Surrogate-model predictions

According to ML-HSE06, the Te-on-C substitution paired with the Si-on-C substitution at nearest-neighbour distance in diamond has a binding energy (positive if they attract) (Si_C(0) + Te_C(+1) → Si_C–Te_C(+1)) of -1.08 eV.
At the ML-predicted HSE06 level, As on O's site next to interstitial Na in α-Al2O3 shows a fixed-charge binding energy for As_O(-1) + Na_i(+1) → As_O–Na_i(0) of 0.82 eV.
According to ML-HSE06, Nb substituting for Zr next to a W atom occupying a Zr site in monoclinic ZrO2 has a binding energy (Fermi level at mid-gap) of -0.14 eV.
According to ML-predicted HSE06, the 1NN complex of a single C interstitial with substitutional Nb on the Hf site in monoclinic HfO2 (P21/c) has an equilibrium binding energy at the host's own trapped hole's level of -0.63 eV.
At the ML-estimated HSE06 level, the first-neighbour pair formed by a single C vacancy and an extra K atom between lattice sites in 3C-SiC shows a binding energy with the Fermi level at the conduction band's bottom of 1.47 eV.
At the ML-estimated HSE06 level, a nearest-neighbor pair of a Fe_i interstitial and an In atom occupying a Ga site in β-Ga2O3 shows a pair binding energy for a Fermi level at mid-gap of -0.04 eV.
At the surrogate HSE06 level, C on the O sublattice adjacent to one Be atom in place of a host Si atom in low quartz (SiO2) shows a binding energy (attraction positive) for Be_Si(0) + C_O(+2) → Be_Si–C_O(+2) of 7.44 eV.
At the estimated HSE06 level, a complex of the nitrogen vacancy and a lithium atom at an interstitial site in wurtzite GaN shows a binding energy of the complex formed via v_N(+1) + Li_i(+1) → v_N–Li_i(+2) of -0.19 eV.